Machine-learning estimates, not calculations

| Crystal | Functional | Remark | Work of separation [J/m²] |
|---|---|---|---|
| Pm3̄m TbZn(100) with a C2/m TaAs₂(101̄) overlayer | ML-predicted r2SCAN+rVV10 | - | 3.1 |
| P6̄2m SrP(101̄0) with a Fd3̄m Ge(100) overlayer | ML-predicted r2SCAN+rVV10 | - | 1.6 |
| R3̄m Bi₃Se₄(0001) with an Im3̄m Mo(100) overlayer | ML-predicted r2SCAN+rVV10 | - | 3.1 |
| P3̄m1 Sm₂O₂S(0001) with a R3̄m Bi₃Se₄(0001) overlayer | ML-predicted r2SCAN+rVV10 | this method failed a lab check: work of separation | 0.4 |
| Zn(0001)/NaCl(001) (rock salt structure) interface | ML-predicted r2SCAN+rVV10 | this method failed a lab check: a work of adhesion's change between two substrates | 0.3 |
| P3̄m1 La₂O₃(0001) with a P3̄m1 TiSe₂(0001) overlayer | ML-predicted r2SCAN+rVV10 | this method failed a lab check: work of separation | 0.4 |
| Au(001)/N-terminated Ti₃AlN(001) (antiperovskite structure) interface | ML-predicted r2SCAN+rVV10 | this method has passed no lab check, and failed one on pairs that react | 2.7 |
| Fd3̄m MgAl₂O₄(100) with a Pnma Ir₃Si₄(100) overlayer | ML-predicted r2SCAN+rVV10 | this method failed a lab check: work of separation | 2.5 |
| Amm2 BaTiO₃(100) with a Cmc2₁ Ca₃Ti₂O₇(100) overlayer | ML-predicted r2SCAN+rVV10 | - | 2.8 |
| RuAl(110)/B-terminated Mo₂B(001) (CuAl2 structure) interface | ML-predicted r2SCAN+rVV10 | this method has passed no lab check, and failed one on pairs that react | 4.5 |
| Ni(111) on Al2SiO5(101) (andalusite structure) | ML-predicted r2SCAN+rVV10 | this method failed a lab check: a work of adhesion's change between two substrates | 1 |
| Pm3̄m HoHg(111) with a R3̄c Ti₂O₃(0001) overlayer | ML-predicted r2SCAN+rVV10 | - | 3 |
| CuPd(110)/MgAl₂O₄(001) (spinel structure) interface | ML-predicted r2SCAN+rVV10 | this method failed a lab check: a work of adhesion's change between two substrates | 0.9 |
| I4/mcm CuAl₂(101) with a R3̄m Ti₅Al₂C₃(0001) overlayer | ML-predicted r2SCAN+rVV10 | - | 3.7 |
| P6₃/mmc NiSb(101̄0) with an Im3̄m Na(110) overlayer | ML-predicted r2SCAN+rVV10 | - | 1.2 |
| I4/mmm HfH2(101) on Fm-3m NbC(100) | ML-predicted r2SCAN+rVV10 | - | 2.1 |
| I4₁/amd ThSiO₄(100) with a P6₃/mmc LaSeF(0001) overlayer | ML-predicted r2SCAN+rVV10 | - | 1 |
| Fm-3m NdS(100) on P42/mnm GeO2(100) | ML-predicted r2SCAN+rVV10 | this method failed a lab check: work of separation | 1.5 |
| P2₁/c SrBiO₃(010) with a Fd3̄m LiGa(110) overlayer | ML-predicted r2SCAN+rVV10 | this method failed a lab check: work of separation | 2.8 |
| Sr(111)/TaC(110) (rock salt structure) interface | ML-predicted r2SCAN+rVV10 | this method has passed no lab check, and failed one on pairs that react | 2.8 |
| Fm3̄m RbI(110) with a P6/mmm BaAg₅(0001) overlayer | ML-predicted r2SCAN+rVV10 | this method failed a lab check: work of separation | 0.4 |
| Fm3̄m CdO(100) with a Fm3̄m MgO(100) overlayer | ML-predicted r2SCAN+rVV10 | - | 0.8 |
| R3̄c Ga₂O₃(0001) with a F4̄3m AlSb(111)A overlayer | ML-predicted r2SCAN+rVV10 | - | 1.2 |
| Sc(0001)/Ga₂O₃(100) (β-gallia structure) interface | ML-predicted r2SCAN+rVV10 | this method failed a lab check: a work of adhesion's change between two substrates | 2.4 |